Approximate values: calculated results with some random noise added.

The approximate hybrid DFT (HSE06) data give the segregation energy (from the interior of Si) for boron occupying Ge or Si lattice sites at the interface of Si0.75Ge0.25 on (110)-oriented silicon (1.19×10¹⁴ per cm²) (remark: the alloy is an ordered stand-in) as -0.1 eV.
Note that the approximate DFT (r2SCAN) segregation energy (from the interior of InAs) for Cu as an interstitial at the interface of InAs on GaSb(001) (1.33×10¹⁴ per cm²) is about 0.10 eV.
Density functional theory with approximate DFT (r2SCAN) puts the segregation energy (from the interior of GaN) for Mn replacing Ga or In at the interface of In0.25Ga0.75N grown on GaN(0001) (2.85×10¹⁴ per cm²) (remark: a nearly equal site gives another shift) at about -0.2 eV.
When the Ge/Si(110) heterojunction with O incorporated interstitially at the interface (0.8×10¹⁴ per cm²) is treated with approximate DFT (r2SCAN), the segregation energy (from the interior of Ge) is -1.58 eV.
Approximate DFT (r2SCAN) puts the segregation energy (from the interior of Ge) for Ge on (001)-oriented Si0.25Ge0.75 with Sb occupying Ge or Si lattice sites at the interface (1.59×10¹⁴ per cm²) (remark: the alloy is an ordered stand-in) at about -0.09 eV.
For substitutional Se on Ge or Si sites at the Si0.5Ge0.5/Ge(001) interface (1.55×10¹⁴ per cm²) (remark: the alloy is an ordered stand-in), the segregation energy (from the interior of Ge) expected from approximate hybrid DFT (HSE06) is about -0.15 eV.
With approximate DFT (r2SCAN), the segregation energy (from the interior of Si0.75Ge0.25) for carbon occupying Ge or Si lattice sites at the interface of Si0.75Ge0.25 on (110)-oriented silicon (0.6×10¹⁴ per cm²) (remark: the alloy is an ordered stand-in) is about -0.1 eV.
For reference, the approximate hybrid DFT (HSE06) segregation energy (from the interior of Al0.5Ga0.5As) for C in place of As at the interface of Al0.5Ga0.5As on GaAs(001) (1.56×10¹⁴ per cm²) is about -0.06 eV.
Using approximate DFT (r2SCAN), we find that the segregation energy (from the interior of In0.5Al0.5P) for N in place of P at the interface of In0.5Al0.5P on In0.5Ga0.5P(001) (0.78×10¹⁴ per cm²) is -0.1 eV.
The approximate hybrid DFT (HSE06) data give the segregation energy (from the interior of Ge) for the Ge/Si(001) heterojunction with H incorporated interstitially at the interface (1.69×10¹⁴ per cm²) as about -0.27 eV.
The segregation energy (from the interior of GaAs) for H_i at the In0.25Ga0.75As/GaAs(001) heterointerface (1.56×10¹⁴ per cm²), according to approximate hybrid DFT (HSE06), is about -0.1 eV.
The entry for lead occupying Ge or Si lattice sites at the interface of Si0.75Ge0.25 on (110)-oriented silicon (1.19×10¹⁴ per cm²) (remark: the alloy is an ordered stand-in) records the approximate DFT (r2SCAN) segregation energy (from the interior of Si0.75Ge0.25) as about -0.03 eV.
Approximate DFT (r2SCAN) predicts the segregation energy (from the interior of GaAs) for Te substituting for As at the In0.25Ga0.75As/GaAs(001) heterointerface (1.56×10¹⁴ per cm²) to be about -0.09 eV.
The value we adopt for the approximate DFT (r2SCAN) segregation energy (from the interior of Si0.75Ge0.25) of the Cu interstitial at the interface between Si0.75Ge0.25 and the Si(110) substrate (0.6×10¹⁴ per cm²) (remark: the alloy is an ordered stand-in) is -0.07 eV.
Using approximate DFT (r2SCAN), we find that the segregation energy (from the interior of Si0.5Ge0.5) for the O interstitial at the interface between Si0.5Ge0.5 and the Si(001) substrate (1.69×10¹⁴ per cm²) (remark: the alloy is an ordered stand-in) is about 0.02 eV.
Here the segregation energy (from the interior of Si0.75Ge0.25) for C in place of Ge or Si at the interface of Si0.75Ge0.25 on Si(001) (0.42×10¹⁴ per cm²) (remark: the alloy is an ordered stand-in) is given by approximate DFT (r2SCAN) as -0.09 eV.
Approximate DFT (r2SCAN) predicts the segregation energy (from the interior of In0.5Al0.5As) for Sb substituting for As at the In0.5Al0.5As/In0.5Ga0.5As(001) heterointerface (0.72×10¹⁴ per cm²) to be -0.2 eV.
Going by approximate DFT (r2SCAN), the segregation energy (from the interior of Si) for Bi in place of Ge or Si at the interface of Si0.75Ge0.25 on Si(001) (0.84×10¹⁴ per cm²) (remark: the alloy is an ordered stand-in) should be about -0.1 eV.
